Estimates for ideal, clean interfaces

Within ML-estimated r2SCAN+rVV10, Ti5Al2C3 (0001)/TbMg (100) is found to have a work of separation of 2.96 J/m². Within ML-estimated r2SCAN+rVV10, the CaO (110)–Pt (001) interface (remark: this method failed a lab check: a work of adhesion's change between two substrates) is found to have a work of separation of 2.07 J/m². PtSe2 (0001)/Nb3Sn (111) was studied in ML-estimated r2SCAN+rVV10, where its work of separation equals 2.33 J/m². Within ML-estimated r2SCAN+rVV10, Zr5Te4 (100)/ZrSiS (001) is found to have a work of separation of 0.42 J/m².